BaCu₂SnSe₄ (P3₁21, no. 152), (0001)-oriented surface / ML-r2SCAN meta-GGA / VBM depth below vacuum: 3.56 eV
AlMoO₄Br (P1̄, no. 2), (100)-oriented surface / ML-r2SCAN meta-GGA / VBM depth below vacuum: 7.75 eV